These calculated values have been blurred a little, so none is exact

[approximate HSE06] bixbyite indium sesquioxide (space group Ia-3, #206), zirconium-for-indium substitution adjacent to a tungsten-for-indium substitution: binding energy of the complex (isolated defects minus complex) for W_{In}[3+] + Zr_{In}[+] ⇌ (W_{In}-Zr_{In})[4+] = -0.93 eV
[approximate HSE06] θ-aluminium oxide (space group C2/m, #12), vacancy on the oxygen sublattice adjacent to a nitrogen-for-oxygen substitution (remark: a lower state of N_O–v_O(+2) may be missing): binding energy of the complex (isolated defects minus complex) for N_{O}[0] + V_{O}[2+] ⇌ (N_{O}-V_{O})[2+] = -0.22 eV
[approximate HSE06] monoclinic ZrO2 (space group P21/c), Ti on Zr's site next to Y on Zr's site (remark: the host may rearrange around Ti_Zr–Y_Zr(+1); the host may rearrange around Ti_Zr(+2); the host may rearrange around Y_Zr(+1)): binding energy of the complex (isolated defects minus complex) for Fermi level at the host's own trapped hole's level = -0.09 eV
[approximate HSE06] hafnon (hafnium orthosilicate), titanium-for-hafnium substitution adjacent to a nitrogen-for-oxygen substitution: E(0/−) - E_VBM = 1.89 eV
[approximate HSE06] ordered Hf0.5Zr0.5O2 (space group Pc, #7), oxygen self-interstitial adjacent to a fluorine-for-oxygen substitution, ordered alloy phase (remark: F_O–O_i(-1) has rearranged away from the named sites): binding energy of the complex (isolated defects minus complex) for EF at midgap = 0.84 eV
[approximate HSE06] beta-carborundum, vacancy on the silicon sublattice adjacent to carbon on the silicon site (remark: C_Si–v_Si can rearrange into a lower defect; v_Si can rearrange into a lower defect): binding energy of the complex (isolated defects minus complex) for C_{Si}[0] + V_{Si}[−] ⇌ (C_{Si}-V_{Si})[−] = 0.39 eV
[approximate HSE06] β-trisilicon tetranitride (space group P63/m, #176), germanium-for-silicon substitution adjacent to a boron-for-silicon substitution: E(0/−) - E_VBM = 0.8 eV
[approximate HSE06] cubic boron monoarsenide (space group F-43m, #216), interstitial hydrogen atom adjacent to a vacancy on the boron sublattice: binding energy of the complex (isolated defects minus complex) for V_{B}[−] + H_{i}[−] ⇌ (V_{B}-H_{i})[2−] = 2.35 eV
[approximate HSE06] β-gallia (space group C2/m, #12), lithium-for-gallium substitution adjacent to a hafnium-for-gallium substitution: E(2+/+) - E_VBM = 0.2 eV
[approximate HSE06] elemental silicon, interstitial carbon atom adjacent to aluminum on a lattice site (remark: Al_Si–C_i can rearrange into a lower defect): binding energy of the complex (isolated defects minus complex) for EF at midgap = 0.88 eV
[approximate r2SCAN] rhombohedral lithium metatantalate (space group R3c, #161), argon hopping between interstitial positions, net charge 0: migration barrier for 3D diffusion = 2.88 eV
[approximate HSE06] zircon-type ZrSiO4, lanthanum-for-zirconium substitution adjacent to an aluminum-for-silicon substitution (remark: Al_Si–La_Zr(+2) can rearrange into a lower defect; the host may rearrange around Al_Si–La_Zr(+2); the host may rearrange around Al_Si–La_Zr(+1)): E(2+/+) - E_VBM = 0 eV
[approximate r2SCAN] aluminium nitride, diffusion of nitrogen-site sulfur via nitrogen vacancies, doubly positive (remark: The guest and the vacancy have formal charges of one sign, so they may repel, and be kept together only by the definition): E_mig within the (0 0 1) plane = 5.23 eV
[approximate HSE06] α-quartz silicon dioxide (space group P3221, #154), tin-for-silicon substitution adjacent to a nitrogen-for-oxygen substitution: binding energy of the complex (isolated defects minus complex) for N_{O}[+] + Sn_{Si}[0] ⇌ (N_{O}-Sn_{Si})[+] = 0.51 eV
[approximate HSE06] bixbyite yttrium(III) oxide (space group Ia-3, #206), diffusion of oxygen-site sulfur via oxygen vacancies, net charge 0 (remark: At the highest saddle the closed shell isn't the lowest electronic state): migration barrier for 3D diffusion = 2.39 eV
[approximate r2SCAN] InGaAs2 (space group P-4m2), Ru migration by the interstitial mechanism, ordered zinc-blende, charge +2 (remark: At the highest saddle the closed shell isn't the lowest electronic state; If the spin changes on the way, to 2 unpaired electrons, the barrier in r2SCAN could be as low as 0.74 eV; If the spin changes on the way, to 2 unpaired electrons, the barrier in HSE06 could be as low as 0.81 eV): E_mig within the (0 0 1) plane = 0.83 eV
[approximate HSE06] indium(III) phosphide, vacancy on the indium sublattice adjacent to a beryllium-for-indium substitution (remark: Be_In–v_In(0) can rearrange into a lower defect; the host may rearrange around Be_In–v_In(0); Be_In–v_In can rearrange into a lower defect; v_In(0) can rearrange into a lower defect; the host may rearrange around v_In(0); v_In can rearrange into a lower defect): binding energy of the complex (isolated defects minus complex) for neutral defects = 2 eV
[approximate r2SCAN] zinc-blende ZnS (space group F-43m, #216), fluorine hopping between interstitial positions, singly negative: migration barrier for 3D diffusion = 1.05 eV
[approximate HSE06] baddeleyite-type hafnium dioxide, tin-for-hafnium substitution adjacent to a lanthanum-for-hafnium substitution: binding energy of the complex (isolated defects minus complex) for La_{Hf}[0] + Sn_{Hf}[0] ⇌ (La_{Hf}-Sn_{Hf})[0] = 0.7 eV
[approximate HSE06] boron nitride (space group F-43m, #216), vacancy on the nitrogen sublattice adjacent to a magnesium-for-boron substitution (remark: v_N can rearrange into a lower defect): binding energy of the complex (isolated defects minus complex) for Mg_{B}[−] + V_{N}[0] ⇌ (Mg_{B}-V_{N})[−] = 3.63 eV
[approximate HSE06] gallium(III) arsenide, vacancy on the arsenic sublattice adjacent to an oxygen-for-arsenic substitution (remark: the host may rearrange around O_As–v_As(0); O_As–v_As can rearrange into a lower defect; v_As can rearrange into a lower defect): binding energy of the complex (isolated defects minus complex) for neutral defects = 1.75 eV
[approximate HSE06] wurtzite GaN (space group P63mc), Zn on Ga's site next to a vacancy of Ga (remark: Zn_Ga–v_Ga can rearrange into a lower defect): E_CBM - E(−/2−) = 1.56 eV
[approximate HSE06] alpha-quartz GeO2 (space group P3121), N on O's site next to N on O's site: E(0/2−) - E_VBM = 3.93 eV
[approximate HSE06] rutile stannic oxide, fluorine-for-oxygen substitution adjacent to a fluorine-for-oxygen substitution: binding energy of the complex (isolated defects minus complex) for neutral defects = -0.49 eV
[approximate HSE06] hexagonal La2O3 (space group P-3m1), F on O's site next to a vacancy of O: E(2+/+) - E_VBM = 4.3 eV
[approximate r2SCAN] wurtzite beryllia (space group P63mc, #186), diffusion of beryllium-site scandium via beryllium vacancies, singly negative: E_mig within the (0 0 1) plane = 2.54 eV
[approximate HSE06] zinc-blende Si0.5Ge0.5, interstitial oxygen atom adjacent to a vacancy on the germanium sublattice, ordered alloy phase (remark: v_Ge–O_i can rearrange into a lower defect; v_Ge(0) can rearrange into a lower defect): binding energy of the complex (isolated defects minus complex) for neutral defects = 2.32 eV
[approximate HSE06] germanium, antimony on a lattice site adjacent to sulfur on a lattice site: binding energy of the complex (isolated defects minus complex) for S_{Ge}[0] + Sb_{Ge}[+] ⇌ (S_{Ge}-Sb_{Ge})[+] = 1.12 eV
[approximate HSE06] gallium(III) phosphide, zinc-for-gallium substitution adjacent to a zinc-for-gallium substitution: E(0/−) - E_VBM = 0 eV
[approximate r2SCAN] elemental silver, nitrogen hopping between interstitial positions: migration barrier for 3D diffusion = 1.1 eV
[approximate HSE06] rhombohedral LaAlO3 (space group R-3c), Ca on La's site next to F on O's site: binding energy of the complex (isolated defects minus complex) for EF at the VBM = -0.19 eV
[approximate HSE06] C (space group Fd-3m), Ge on C's site next to Mg on C's site: binding energy of the complex (isolated defects minus complex) for Ge_{C}[0] + Mg_{C}[0] ⇌ (Ge_{C}-Mg_{C})[0] = 3.19 eV